Machine-learning estimates for materials that may not exist

Co$_{2}$MnSi(110) [Fm$\bar{3}$m] on ZnS(0001)B [P6$_{3}$mc] [4H polytype], lattice match 2 / ML-r2SCAN+rVV10 with HSE06 band edges (remark: this method failed a lab check) / electron barrier 1.45 eV
AlPb/amorphous HfO$_{2}$ interface / ML-r²SCAN (remark: a learned potential made the glass; this method failed a lab check) / effective work function 3.61 eV